Estimates for ideal, clean interfaces

We ran ML-predicted r2SCAN+rVV10 on Cmcm CrB(111) on P42/mnm RuO2(110) and found that its interfacial work of separation is 2.8 J/m².